Q: What does ML-DFT-PBEsol give for CuGd2SiO6 [C2, no. 5]?
A: The predicted bandgap is 0.62 eV.

Q: What does ML-r2SCAN+U and HSE06 give for Mg4Ni6MoPbO15 [P1]?
A: The static relative permittivity is 12.9.

Task: estimate the ML model of a learned potential result for glassy silicon strontium tantalum oxynitride (Si0.48Sr0.4Ta0.12O1.313N0.232).
Answer: ρ 4.12 g/cm³

Task: estimate the ML-r2SCAN+rVV10 result for C12H8I2O [Ccc2, no. 37].
Answer: modulus of rigidity 4.78 GPa

Q: What does ML-DFT-r2SCAN give for Si3N2H6 [I213]?
A: The r2SCAN high-frequency relative permittivity is 2.58.

Q: What does ML-r2SCAN+rVV10 give for hexagonal Be(0001)/fcc Rh(110) (remark: this method failed a lab check)?
A: The work of separation is 4.72 J m⁻².

Task: estimate the ML-DFT-r2SCAN result for Ba3Ca3Sc3Bi2SbO18 [Ima2].
Answer: r2SCAN high-frequency relative permittivity 4.38

Task: estimate the ML-DFT-HSE06 result for MoSmGe [P63mc, no. 186] (remark: 4f levels left out).
Answer: predicted bandgap 0.00 eV

Q: What does ML-DFT-r2SCAN give for HfK2O3 [Pnma, no. 62] (temperature: 300)?
A: The direction-averaged phonon thermal conductivity of the isotopically pure crystal at 300 K from the Boltzmann transport equation with r2SCAN is 1.81 W/(m·K).

Q: What does ML-r2SCAN+rVV10 give for glassy B0.86N0.14 (2.935 g/cc) (remark: a learned potential made the glass)?
A: The elastic modulus (E) is 557 GPa.

Task: estimate the ML-DFT-r2SCAN result for the NiSb/InGaP2(001) metal-semiconductor junction.
Answer: interfacial energy 0.79 J m⁻²

Task: estimate the ML-r2SCAN+rVV10 with HSE06 band edges result for cubic GaP(110) contacted by fcc Au(110) (remark: this method failed a lab check).
Answer: electron barrier height 1.36 eV

Task: estimate the ML-DFT-r2SCAN result for glassy Ge0.57Al0.37Ta0.06O1.84 (remark: a learned potential made the glass).
Answer: predicted bandgap energy with band tails included 3.69 eV

Task: estimate the ML-r2SCAN with HSE06 band edges result for the YB12/GaN(0001) metal-semiconductor junction (remark: this method failed a lab check).
Answer: electron barrier height 1.30 eV

Q: What does ML-r2SCAN+rVV10 give for amorphous Ga83Ge17 oxide (remark: a learned potential made the glass)?
A: The elastic modulus (E) is 108 GPa.

Q: What does an ML model of a learned potential give for amorphous Si68Ti32 oxynitride with 19% N?
A: The ρ is 2.82 g/cm³.

Q: What does ML-r2SCAN+rVV10 give for Na(110) bonded to rock salt-type NaCl(001) (remark: this method failed a lab check)?
A: The work of separation is 0.19 J m⁻².

Task: estimate the ML-HSE06 + SOC result for the GaAs0.3125Sb0.6875/In0.125Al0.875As interface (substrate: GaAs(001)) (remark: this method failed a lab check).
Answer: valence band offset E_v(first layer) − E_v(second layer) 1.32 eV

Task: estimate the ML-DFT-r2SCAN result for CuZn/a-Al2O3 (remark: a learned potential made the glass).
Answer: work of separation W_sep without relaxation 0.84 J m⁻²

Task: estimate the ML-PBEsol + SOC result for SnNiLa [Im-3m, no. 229].
Answer: electron-phonon resistivity at 300 K 85 μΩ cm

Task: estimate the ML-r2SCAN+rVV10 result for BiGa3In3NaTe11 [P21212, no. 18].
Answer: bulk modulus K 24.1 GPa

Q: What does ML-r2SCAN+rVV10 give for glassy Te0.61As0.22Ge0.17 (remark: a learned potential made the glass)?
A: The formation energy is 0.09 eV atom⁻¹.

Task: estimate the ML-DFT-r2SCAN result for Mn solute in Ag at 600 K.
Answer: grain boundary segregation free energy -0.01 eV

Task: estimate the ML-DFT-r2SCAN result for RuFe3V [P21/m, no. 11].
Answer: ω_p 3.49 eV